Approximate values: calculated results with some random noise added.

The short answer is that the approximate HSE dopant segregation energy (interface minus Ge bulk) for boron occupying the germanium site at the interface of GaAs grown on (110)-oriented germanium (1.46 × 10¹⁴ atoms per square centimeter) is about 0.00 eV.
The W_sep for Zn(0001) on ZrSiO4(100) (zircon structure) (remark: this method failed a lab check: a work of adhesion's change between two substrates), according to approximate r2SCAN+rVV10, is about 0.65 J/m^2.
For cubic GaSb (100) deposited on tetragonal SrS₂ (001), the conduction band offset of the film with respect to the substrate at the approximate r2SCAN+rVV10 with HSE06 band edges level of theory is about -1.14 eV.
If you need the (0/-1) thermodynamic transition level above the valence band edge for the C_O–Naᵢ pair in α-quartz silicon dioxide, approximate HSE gives about 4.19 eV.
[approximate r2SCAN+rVV10] The W_sep for the hexagonal La (0001)/tetragonal TaAs (101) interface is 3.7 J/m^2.
With the approximate r²SCAN functional, the (+5/+4) thermodynamic transition level above the valence band edge for the N_O–Y_Hf pair in baddeleyite-type hafnium dioxide (remark: the host may rearrange around N_O–Y_Hf(+5); N_O–Y_Hf(+5) may not be converged) works out to -0.54 eV.
For reference, the approximate PBE0 (+2/+1) thermodynamic transition level above the valence band edge for the Si_Al–Zn_Al pair in α-aluminium oxide (R3̄c) is about 0.8 eV.
The association energy for EF at midgap (> 0 is attractive) obtained with approximate HSE for the B_C–V_C pair in diamond (carbon) is about 0.88 eV.
